Surrogate-model predictions

Q: What does estimated r²SCAN+rVV10 give for the Tl(0001)–NiSi(210) (MnP type) interface (remark: this method has passed no lab check, and failed one on pairs that react)?
A: The W$_{sep}$ is 1.5 J m⁻².

Task: estimate the estimated r²SCAN+rVV10 result for P63/mmc Zr(0001) on Im-3m Fe(110).
Answer: W$_{sep}$ 4.43 J m⁻²

Task: estimate the estimated r²SCAN+rVV10 result for cubic Pd$_{13}$Te$_{3}$(100) on tetragonal Sr$_{2}$Nb$_{5}$O$_{9}$(001).
Answer: W$_{sep}$ 1.67 J m⁻²

Task: estimate the estimated r²SCAN+rVV10 result for hexagonal Cd(0001) on cubic YH$_{2}$(111).
Answer: W$_{sep}$ 1.18 J m⁻²

Q: What does estimated r²SCAN+rVV10 give for tetragonal CuAl$_{2}$(110) on orthorhombic BaGeO$_{3}$(001) (remark: this method failed a lab check: work of separation)?
A: The W$_{sep}$ is 1.04 J m⁻².

Q: What does estimated r²SCAN+rVV10 give for B2 ErMg(100) on NaCl-type ErAs(100)?
A: The W$_{sep}$ is 1.98 J m⁻².

Q: What does estimated r²SCAN+rVV10 give for rhombohedral BaSiF$_{6}$(11$\bar{2}$0) on wurtz-stannite Cu$_{2}$HgSiS$_{4}$(010)?
A: The W$_{sep}$ is 0.24 J m⁻².

Q: What does estimated r²SCAN+rVV10 give for tetragonal CuAu(101) on α-Ta(110)?
A: The W$_{sep}$ is 4.05 J m⁻².

Task: estimate the estimated r²SCAN+rVV10 result for Fd-3m LiZn(110) on I4/mcm Mo5Si3(101).
Answer: W$_{sep}$ 2.73 J m⁻²

Q: What does estimated r²SCAN+rVV10 give for cubic LaRu$_{2}$(100) on fcc Pt(100)?
A: The W$_{sep}$ is 4.55 J m⁻².

Task: estimate the estimated r²SCAN+rVV10 result for fluorite-type PtIn$_{2}$(111) on antifluorite Ir$_{2}$P(100).
Answer: W$_{sep}$ 2.88 J m⁻²

Q: What does estimated r²SCAN+rVV10 give for cubic LaSe(100) on tetragonal Hf$_{2}$Si(001)?
A: The W$_{sep}$ is 1.78 J m⁻².

Q: What does estimated r²SCAN+rVV10 give for cubic Laves phase PrPt$_{2}$(100) on D022 NbGa$_{3}$(101)?
A: The W$_{sep}$ is 3.11 J m⁻².

Q: What does estimated r²SCAN+rVV10 give for P42/n Hf3Ge(110) on Pbca HfO2(010) (remark: this method failed a lab check: work of separation)?
A: The W$_{sep}$ is 3.36 J m⁻².

Task: estimate the estimated r²SCAN+rVV10 result for P6/mmm BaAg5(11-21) on Pbam Pb3O4(100) (remark: this method failed a lab check: work of separation).
Answer: W$_{sep}$ 1.22 J m⁻²

Task: estimate the estimated r²SCAN+rVV10 result for NaCl-type TbTe(100) on hexagonal Cd(10$\bar{1}$0).
Answer: W$_{sep}$ 0.81 J m⁻²

Task: estimate the estimated r²SCAN+rVV10 result for Im-3m Fe(110) on Fd-3m YPt2(100).
Answer: W$_{sep}$ 3.38 J m⁻²

Q: What does estimated r²SCAN+rVV10 give for orthorhombic YSi(001) on cubic LuS(100)?
A: The W$_{sep}$ is 1.16 J m⁻².

Task: estimate the estimated r²SCAN+rVV10 result for hexagonal Ta$_{2}$AlC(0001) on fcc Co(111).
Answer: W$_{sep}$ 5.42 J m⁻²

Q: What does estimated r²SCAN+rVV10 give for orthorhombic CaCl$_{2}$(010) on cubic BeS(110)?
A: The W$_{sep}$ is 0.43 J m⁻².

Task: estimate the estimated r²SCAN+rVV10 result for F-43m ScPdSb(110) on Pm-3m TlCl(110).
Answer: W$_{sep}$ 1.12 J m⁻²

Task: estimate the estimated r²SCAN+rVV10 result for C15 MgCu$_{2}$(111) on orthorhombic NiGe(011).
Answer: W$_{sep}$ 2.57 J m⁻²

Q: What does estimated r²SCAN+rVV10 give for the Be(0001)–B-terminated W$_{2}$B(001) (CuAl2 type) interface (remark: this method has passed no lab check, and failed one on pairs that react)?
A: The W$_{sep}$ is 3.51 J m⁻².

Q: What does estimated r²SCAN+rVV10 give for cubic PtAl(100) on tetragonal ZrSiS(001)?
A: The W$_{sep}$ is 1.32 J m⁻².

Q: What does estimated r²SCAN+rVV10 give for L12 ScRh$_{3}$(111) on hcp Os(10$\bar{1}$1)?
A: The W$_{sep}$ is 5.64 J m⁻².

Q: What does estimated r²SCAN+rVV10 give for P63/mmc Hf(0001) on Cmcm Nb2B3(111)?
A: The W$_{sep}$ is 4.19 J m⁻².

Task: estimate the estimated r²SCAN+rVV10 result for orthorhombic Sr$_{2}$In$_{2}$O$_{5}$(100) on monoclinic Al$_{2}$O$_{3}$(100).
Answer: W$_{sep}$ 1.11 J m⁻²

Q: What does estimated r²SCAN+rVV10 give for Pa-3 PtAs2(110) on Cmc21 BaZnF4(010)?
A: The W$_{sep}$ is 0.46 J m⁻².

Task: estimate the estimated r²SCAN+rVV10 result for hexagonal WS$_{2}$(0001) on cubic ScN(100).
Answer: W$_{sep}$ 0.5 J m⁻²

Q: What does estimated r²SCAN+rVV10 give for rhombohedral RbYS$_{2}$(0001) on rhombohedral RbNdS$_{2}$(0001)?
A: The W$_{sep}$ is 1.11 J m⁻².

Q: What does estimated r²SCAN+rVV10 give for bcc Nb(100) on fcc Au(100)?
A: The W$_{sep}$ is 4.02 J m⁻².

Q: What does estimated r²SCAN+rVV10 give for P42/mnm IrO2(100) on P213 FeSi(110) (remark: this method failed a lab check: work of separation)?
A: The W$_{sep}$ is 4.13 J m⁻².